Estimated by a model fitted to DFT

Compound  Method  Remark  Work of separation [J/m²]
PdCu<sub>3</sub> (110)/hexagonal CdSe (11-20) junction  estimated r2SCAN+rVV10  this method failed a lab check: work of separation  1.6
CrO<sub>2</sub> (100)/LiTl (110) junction  estimated r2SCAN+rVV10  -  1.9
P63/mmc BN(0001) on F-43m ScPdSb(110)  estimated r2SCAN+rVV10  -  0.4
P63/mmc Mo2GaC(0001) on Pm-3m VIr3(100)  estimated r2SCAN+rVV10  -  6.7
SrMg (100)/RbGeI<sub>3</sub> (100) junction  estimated r2SCAN+rVV10  this method failed a lab check: work of separation  1.5
CoSi<sub>2</sub> (110)/TbMg (100) junction  estimated r2SCAN+rVV10  -  3.4
Fd-3m ZrW2(110) on Fm-3m YPo(100)  estimated r2SCAN+rVV10  -  2.5
rhombohedral InSe (0001)/InF<sub>3</sub> (10-11) junction  estimated r2SCAN+rVV10  -  0.3
Ta<sub>3</sub>B<sub>2</sub> (100)/FeSn (10-10) junction  estimated r2SCAN+rVV10  -  3
NiCl<sub>2</sub> (0001)/GeSe (100) junction  estimated r2SCAN+rVV10  -  0.3
FePt (101)/BP (100) junction  estimated r2SCAN+rVV10  this method failed a lab check: work of separation  3.2
CaO (100)/Ba<sub>3</sub>SiO<sub>5</sub> (001) junction  estimated r2SCAN+rVV10  -  0.6
LiZn (111)/Cs<sub>2</sub>GeF<sub>6</sub> (111) junction  estimated r2SCAN+rVV10  this method failed a lab check: work of separation  0.5
Fm-3m ZrB12(110) on Pbcn V2C(110)  estimated r2SCAN+rVV10  -  6.7
Ti (0001) coating on ζ-Fe2N-type W<sub>2</sub>C (101)  estimated r2SCAN+rVV10  this method has passed no lab check, and failed one on pairs that react  5.4
NdB<sub>6</sub> (111)/ZrH<sub>2</sub> (101) junction  estimated r2SCAN+rVV10  -  2
LaCuO<sub>3</sub> (11-20)/Rh (110) junction  estimated r2SCAN+rVV10  -  3
VIr<sub>3</sub> (100)/NbIr<sub>3</sub> (100) junction  estimated r2SCAN+rVV10  -  7.8
ZrGeO<sub>4</sub> (001)/CdO (100) junction  estimated r2SCAN+rVV10  -  0.9
R-3m RbLaO2(0001) on P63/mmc CuScO2(10-10)  estimated r2SCAN+rVV10  -  0.3
P63/mmc Zr3Al3C5(0001) on Fm-3m ThO2(111)  estimated r2SCAN+rVV10  this method failed a lab check: work of separation  1.3
Ta (100)/YB<sub>4</sub> (001) junction  estimated r2SCAN+rVV10  -  6.3
Sb(0001) on Ti-ended TiB2(0001) (aluminium diboride structure)  estimated r2SCAN+rVV10  this method has passed no lab check, and failed one on pairs that react  2.5
R-3c Zr3O(10-11) on Pbca ZnSb(100)  estimated r2SCAN+rVV10  this method failed a lab check: work of separation  2.5